Predictions of a model fitted to DFT for possibly hypothetical materials

| compound | functional | result |
|---|---|---|
| tetragonal CuGaTe2 (110)/orthorhombic SrCaSi (001), fit 2 | ML-r2SCAN+rVV10 with HSE06 band edges | valence-band edge of CuGaTe2 above that of SrCaSi -0.38 eV |
| cubic Cu3NbS4 (110)/tetragonal ZnSnP2 (110), fit 2 | ML-r2SCAN+rVV10 with HSE06 band edges | valence-band edge of Cu3NbS4 above that of ZnSnP2 -0.46 eV |
| orthorhombic Sb2Se3 (101)/tetragonal Ag2BaGeS4 (100) | ML-r2SCAN+rVV10 with HSE06 band edges | valence-band edge of Sb2Se3 above that of Ag2BaGeS4 -0.60 eV |
| trigonal SrZn2P2 (10-11)/tetragonal K2PdCl4 (201) | ML-r2SCAN+rVV10 with HSE06 band edges | valence-band edge of SrZn2P2 above that of K2PdCl4 2.58 eV |
| orthorhombic SrBi2Ta2O9 (100)/cubic InSb (110) | ML-r2SCAN+rVV10 with HSE06 band edges | valence-band edge of SrBi2Ta2O9 above that of InSb -3.04 eV |
| R-3 ZnGeO3(0001) on P4/nmm BaHfN2(001) | ML-r2SCAN+rVV10 with HSE06 band edges | valence-band edge of ZnGeO3 above that of BaHfN2 -3.37 eV |
| cubic ScPtSb (110)/tetragonal SnO2 (100) | ML-r2SCAN+rVV10 with HSE06 band edges | valence-band edge of ScPtSb above that of SnO2 3.59 eV |
| orthorhombic Bi2S3 (100)/monoclinic Sr2B2O5 (001) | ML-r2SCAN+rVV10 with HSE06 band edges | valence-band edge of Bi2S3 above that of Sr2B2O5 1.25 eV |
| Fm-3m NaCl(100) on C2/m SrBi2O4(100) | ML-r2SCAN+rVV10 with HSE06 band edges | valence-band edge of NaCl above that of SrBi2O4 -1.72 eV |
| rhombohedral Bi2Te3 (0001)/hexagonal SrAgP (10-10) | ML-r2SCAN+rVV10 with HSE06 band edges | valence-band edge of Bi2Te3 above that of SrAgP -1.24 eV |
| half-Heusler YNiSb (100)/orthorhombic Si2CN4 (100), fit 2 | ML-r2SCAN+rVV10 with HSE06 band edges | valence-band edge of YNiSb above that of Si2CN4 2.81 eV |
| orthorhombic Sb2S3 (100)/HfO2 (010) (Pbca) | ML-r2SCAN+rVV10 with HSE06 band edges | valence-band edge of Sb2S3 above that of HfO2 2.54 eV |